formula, space group, method, shear-wave speed cs [km/s]
Zr2RuZn, R-3m, ML-DFT (r2SCAN), 2.6
Co6NaSe4, P-6m2, ML-DFT (r2SCAN), 2.5
Sn6AuAl2, P-62m, ML-DFT (r2SCAN), 1.17
GdZn, Pbcm, ML-DFT (r2SCAN), 1.9
Ca3Zn2O4Cl2, I4/mmm, ML-DFT (r2SCAN), 3.1
CaLaMg2Au3Te2, P4/nmm, ML-DFT (r2SCAN), 1.7
LaRh3Ge, I4mm, ML-DFT (r2SCAN), 2.2
Sr3CaF8, I4/mmm, ML-DFT (r2SCAN), 3.0